crystal, symmetry, theory, birefringence at a wavelength of 589 nm
triclinic C14H11TmN2O11, "P-1, No. 2", ML-r2SCAN+rVV10 shifted to the HSE06 gap, 0.4
monoclinic Ra2Bi2O2S3, "C2/m, No. 12", ML-r2SCAN shifted to the HSE06 gap + spin-orbit coupling, 1.4
tetragonal K4TeAt2, "I4/mmm, No. 139", ML-r2SCAN shifted to the HSE06 gap, 0.012
NbBr3Cl, C2/m, ML-r2SCAN+rVV10 shifted to the HSE06 gap, 0.5
orthorhombic BaSbO3, "Pca2_1, No. 29", ML-r2SCAN+rVV10 shifted to the HSE06 gap, 0.14
triclinic TiTaMo2O6, "P1, No. 1", ML-r2SCAN+U shifted to the HSE06 gap, 0.3
tetragonal BaAu3GaS4, "I4_1/acd, No. 142", ML-r2SCAN shifted to the HSE06 gap, 0.10
Mg(OH)Br, P63mc, "an ML model of an independent-particle absorption spectrum (r2SCAN, shifted to HSE06's gap)", 0.017